Machine-learning estimates, not calculations

compound & space group & case & theory & result \\
\hline
monoclinic Ga2O3 & - & extra F atom between lattice sites immediately neighbouring Sn occupying one Ga site & surrogate HSE06 & binding energy of the complex formed via Sn_Ga(+1) + F_i(-1) → Sn_Ga–F_i(0) 0.63 eV \\
monoclinic HfO2 & - & As substituting for Hf paired with Ta in place of one Hf atom & ML-predicted HSE06 & binding energy (positive if they attract) (Fermi level at the host's own trapped hole's level) 0.03 eV \\
wurtzite AlN & - & C on Al's site next to W on Al's site & ML-estimated HSE06 & defect-pair binding energy for C_Al(+1) + W_Al(+1) → C_Al–W_Al(+2) 0.33 eV \\
hexagonal La2O3 & P-3m1 & single Ta atom replacing La next to Mo occupying one La site & estimated HSE06 & binding energy (positive if they attract) (Mo_La(+3) + Ta_La(+2) → Mo_La–Ta_La(+5)) -0.03 eV \\